{"formula": "C₁₆H₁₂N₃O₄Re", "sg": "P1̄", "xc": "ML-HSE", "estimated band-gap energy [eV]": 3.2}
{"formula": "Ba₂AlTaO₆", "sg": "Fm3̄m", "xc": "ML-r²SCAN", "clamped-ion dielectric permittivity ε(∞)": 4.3}
{"formula": "Si₀.₃₇Sc₀.₃₂Al₀.₃₁O₁.₂₂₅N₀.₃₀₆ glass", "xc": "an ML model of a learned potential", "mass density (ρ) [g/cm3]": 3.1}
{"formula": "BaSr8Ca3", "sg": "P-31m", "case": "neutral Ca vacancy, Ca-rich", "xc": "ML-r²SCAN", "ΔEf [eV]": 0.8}
{"formula": "ordered Sc₆As₃Se₀.₅S₁.₅", "sg": "P1", "xc": "ML-r²SCAN", "incompressibility [GPa]": 89}
{"formula": "TlCoH₁₀C₁₀N₁₄O₄", "sg": "P2₁/c", "case": "(010)-oriented surface", "xc": "ML-r²SCAN", "surface energy [J/m2]": 0.2}
{"formula": "Ti₃C₂Cl₂/1L SnO junction", "xc": "ML-r²SCAN+rVV10 with HSE06 band edges", "remark": "this method failed a lab check", "electron injection barrier [eV]": 2.5}
{"formula": "Si₀.₈₁₂₅Ge₀.₀₆₂₅Sn₀.₁₂₅/Ge, pseudomorphic on Si(001)", "xc": "ML-HSE06 + SOC", "remark": "this method failed a lab check", "band offset VBM(Si₀.₈₁₂₅Ge₀.₀₆₂₅Sn₀.₁₂₅) − VBM(Ge) [eV]": -0.5}
{"formula": "GaTi₄N₃", "sg": "P6₃/mmc", "xc": "ML-r²SCAN, from the Fermi surface", "mean intraband plasma frequency [eV]": 1.8}
{"formula": "VTe₂/1L MoTe₂ junction", "xc": "ML-r²SCAN+rVV10 with HSE06 band edges", "remark": "this method failed a lab check", "electron injection barrier [eV]": 1.0}
{"formula": "crystalline CuIr/amorphous ZrO₂ interface, with 4.5 interfacial O atoms per nm²", "xc": "ML-r²SCAN", "remark": "a learned potential made the glass", "work per unit area to separate the interface without relaxation [J/m2]": 2.1}
{"formula": "AsAl3Te4", "sg": "P63mc", "xc": "ML-HSE", "estimated band-gap energy [eV]": 1.4}
{"formula": "LaNi₃/AlP (110) metal-semiconductor junction", "xc": "ML-r²SCAN", "energy per unit interface area [J/m2]": -0.5}
{"formula": "AlAs0.3125P0.6875/Al0.125Ga0.875As0.5N0.5 on GaP(110)", "xc": "ML-HSE06 + SOC", "remark": "this method failed a lab check", "band offset VBM(AlAs₀.₃₁₂₅P₀.₆₈₇₅) − VBM(Al₀.₁₂₅Ga₀.₈₇₅As₀.₅N₀.₅) [eV]": -0.7}
{"formula": "Y₃Ni₄B₄N₃", "sg": "I4/mmm", "xc": "ML-GGA-PBEsol", "modulus of rigidity [GPa]": 106}
{"formula": "TiV₂Au", "sg": "P4/nmm", "case": "(001)-oriented surface", "xc": "ML-BEEF-vdW, on RPBE's structures", "BEEF-vdW-computed energy of adsorption for OOH [eV]": 3.8}
{"formula": "(Ta₂O₅)₀.₈₂(Sc₂O₃)₀.₁₈ glass", "xc": "ML-r²SCAN", "remark": "a learned potential made the glass", "static dielectric constant": 19}
{"formula": "Ce₆MnZn₈Ni₂P₁₇", "sg": "I4̄3m", "xc": "ML-r²SCAN", "Drude plasma frequency [eV]": 1.2}
{"formula": "Si-terminated W₅Si₃ (110) (W5Si3 type) covered by Cr (110)", "xc": "ML-r²SCAN+rVV10", "remark": "this method failed a lab check", "separation work [J/m2]": 4.0}
{"formula": "Na₀.₅K₀.₅NbO₃/NaSbO₃, pseudomorphic on K₀.₅Ag₀.₅Ta₀.₂₅Nb₀.₇₅O₃(001)", "xc": "an ML model of a dielectric-dependent hybrid + SOC", "remark": "this method failed a lab check", "band offset CBM(NaSbO₃) − CBM(K₀.₅Na₀.₅NbO₃) [eV]": -0.7}
{"formula": "SiAs₂", "sg": "Pa3̄", "xc": "ML-r²SCAN", "remark": "without LO-TO splitting", "highest Γ-point phonon frequency [cm⁻¹]": 342}
{"formula": "Cs₃(B₁₂H₁₂)Br", "sg": "R3̄m", "xc": "ML-r²SCAN", "hole effective mass [m_e]": 3}
{"formula": "KMgHF₂", "sg": "P3̄m1", "xc": "ML-r²SCAN", "hole effective mass [m_e]": 2.6}
{"formula": "Sr₃BiP", "sg": "Pnma", "case": "(101)-oriented surface, from the bulk band edges", "xc": "ML-r²SCAN+rVV10", "ionization energy [eV]": 3.0}